SrAcGeAsS6 (space group P1) / ML-r2SCAN+rVV10 / conduction-band effective mass 0.9 m_e
NaNbO3/SrSnO3 heterojunction on a (001) K0.5Na0.5Ta0.25Nb0.75O3 substrate / an ML model of a dielectric-dependent hybrid+SOC (remark: this method failed a lab check) / VBM of the first layer relative to the second layer 0.7 eV
Rh2SeO6 (space group P-6m2) / ML-r2SCAN+rVV10 / bulk elastic modulus 167 GPa
amorphous Si53Ni25Zn22 oxide / ML-r2SCAN with HSE06's shift (remark: a learned potential made the glass; this method failed a lab check) / predicted optical band gap E_g from the Tauc plot 4.7 eV
film of Sc3Mo on a-HfSiO4 / ML-r2SCAN (remark: a learned potential made the glass; this method failed a lab check) / gate electrode EWF 3.7 eV
Ba2MgWO6 (space group I4/m), W on Mg's site, in the growth that favours it most / ML-r2SCAN with HSE06 band edges (remark: further charges may be stable) / defect formation energy at mid-gap -2.5 eV
In0.625Al0.25Ga0.125As/In0.375Al0.625As0.4375Sb0.5625 on InP(001) / ML-HSE06+SOC (remark: this method failed a lab check) / VBM of the first layer relative to the second layer -0.5 eV
Sn4Rh3 (space group C2/m) / ML-r2SCAN / bulk resistivity at room temperature 28 μΩ·cm